# ML estimates for materials that may not exist (not first-principles results)

Ca4Y2GeSe5 [C2/m], (001) surface by an ML model of the study of adsorption in HSE06+D4 (starting from r2SCAN's structures) => adsorption energy of O by HSE06+D4 -0.35 eV
NaRhSn [P4/nmm], (001) surface by ML-RPBE => adsorption energy of O by RPBE 0.65 eV
As2O5(010) surface [C2/c] by an ML model of the study of adsorption in HSE06 (starting from r2SCAN's structures) => adsorption energy of Cl by HSE06 1.36 eV
ZrTiCu2 [Fm-3m], (111) surface by an ML model of the study of adsorption in HSE06+D4 (starting from r2SCAN's structures) => adsorption energy of H by HSE06+D4 -1.05 eV
GaMgMnRu(110) surface [F-43m] by an ML model of the study of adsorption in HSE06+D4 (starting from r2SCAN's structures) => adsorption energy of H by HSE06+D4 -0.91 eV
GaGd4Ni3(001) surface [Pmm2] by ML-RPBE => adsorption energy of N by RPBE -1.09 eV
Cu2NiPd(221) surface [P4/mmm] by ML-RPBE => adsorption energy of OH by RPBE 0.13 eV
OZn(210) surface [Fm-3m] by an ML model of the study of adsorption in HSE06+D4 (starting from r2SCAN's structures) => adsorption energy of OH by HSE06+D4 1.61 eV
ErMgAs [P63/mmc], (10-14) surface by an ML model of the study of adsorption in HSE06+D4 (starting from r2SCAN's structures) => adsorption energy of CO by HSE06+D4 -1.98 eV
TaIrAl5 [P4/mmm], (001) surface by ML-RPBE => adsorption energy of C by RPBE 1.90 eV
AlTe23Si8 [Amm2], (001) surface by ML-RPBE => adsorption energy of H by RPBE 0.19 eV
As2GaPt7(105) surface [I4/mmm] by ML-RPBE => adsorption energy of C by RPBE 2.38 eV
Ba6Nb(201) surface [Pnma] by an ML model of the study of adsorption in HSE06+D4 (starting from r2SCAN's structures) => adsorption energy of H by HSE06+D4 -0.90 eV
HoYRu2B4 [Pmn21], (110) surface by an ML model of the study of adsorption in HSE06+D4 (starting from r2SCAN's structures) => adsorption energy of F by HSE06+D4 -2.61 eV
NaMgCuSi [Pmn21], (110) surface by ML-RPBE => adsorption energy of CO by RPBE -0.55 eV
Ti3Ir [P42/n], (110) surface by an ML model of the study of adsorption in HSE06 (starting from r2SCAN's structures) => adsorption energy of N by HSE06 -2.49 eV